Learned estimates of DFT results for known or invented materials.

Crystal, Symmetry, Theory, Result
Li2BeSiO4, I-42m, ML-r2SCAN meta-GGA, electronic dielectric permittivity εel (r2SCAN meta-GGA) 2.7
tristrontium aluminate, "P21, #4", ML-HSE06 hybrid DFT, ε∞ 2.9
ZnBa2O2Br2, "C2/m, #12", ML-HSEsol, ε∞ 3.4
K2Y2B2As4O18H2, "P4/nmm, #129", ML-r2SCAN meta-GGA, electronic dielectric permittivity εel (r2SCAN meta-GGA) 2.8
La2BiF11, Ibam, ML-HSE06 hybrid DFT, ε∞ 2.4
CdVCsCl8, "P63cm, #185", ML-r2SCAN meta-GGA, electronic dielectric permittivity εel (r2SCAN meta-GGA) 4.3
Zr7S11N2, "P1, #1", ML-HSE06 hybrid DFT, ε∞ 8
NbZn3NaO6, "R-3c, #167", ML-HSE06 hybrid DFT, ε∞ 3.8